Neither calculated nor measured, every value below is a machine-learned model's estimate of what the named method would find. Some random noise has been added.

The ML-HSE06 value of the binding energy of the complex (> 0 is attractive) for neutral pair from neutral constituents for a defect pair of a Sn vacancy and a Mo interstitial in α-SnO is 2.2 eV.
If you need the interface segregation energy (lowest-energy interface site minus semiconductor bulk site) for Bi substituting for Si at the interface that Si(111) forms with Cr3Ga (remark: an idealized interface), ML-r2SCAN gives about -0.16 eV.
For the B–Mo complex (B_Ge–Mo_Ge) in germanium, the ML-HSE06 binding energy of the complex for neutral defects (positive = bound) is 0.94 eV.
According to ML-r2SCAN, the segregation energy for one Mn atom in an interstitial position at the interface of HfGe2 on Si(110) (remark: an idealized interface) equals -2.11 eV.
The binding energy (positive if they attract) (between neutral defects) that ML-HSE06 assigns to Mo on B's site next to interstitial W in h-BN (P63/mmc) is about 1.8 eV.
With the ML-r2SCAN functional, the relaxed work of separation (cost per unit area of detaching the film, with the impurity on the more favourable face) for Co(0001)/Y2SiO5(001) (X2 oxyorthosilicate structure) with a sheet density of 9.3e14 Cl atoms per cm² between film and substrate (remark: not checked against measurements) works out to 0.3 J m⁻².
The table lists the ML-HSE06 complex binding energy for neutral defects (positive = bound) for the As–Zr complex (As_O–Zr_i) in rock-salt MgO as about 6.1 eV.
Evaluating the dopant segregation energy for N at an interstitial site at the interface of Ti3Cu4 on Si(110) (remark: an idealized interface) with ML-r2SCAN gives -2.3 eV.
Note that the ML-HSE06 binding energy for a pair of adjacent defects in single-layer MoSe2 comprising a single Ti adatom and the Zr-on-Mo substitution (remark: all defects neutral) is 1.6 eV.
In this work, the pair binding energy (isolated defects minus complex) for neutral pair from neutral constituents for Te_As-Ti_i in aluminum arsenide AlAs at the ML-HSE06 level is 0.3 eV.
In ML-r²SCAN+rVV10, the work of separation associated with an interface holding 11.7 N atoms per square nanometre between Cu(111) and B-terminated MgB2(10-14) (aluminium diboride structure) (remark: this method has passed no lab check, and failed one on pairs that react) is 1.0 J m⁻².
For a pair made of interstitial Al and interstitial Ag in anatase titanium dioxide, the complex binding energy (neutral pair from neutral constituents, isolated defects minus complex) expected from ML-HSE06 is about 0.3 eV.
